## Ga0.5In0.5As/Al0.5625Ga0.4375As0.4375Sb0.5625 interface on InP(001)
ML-HSE06 with spin–orbit coupling results
remark: this method failed a lab check
VBO (first layer relative to the second layer): -0.21 eV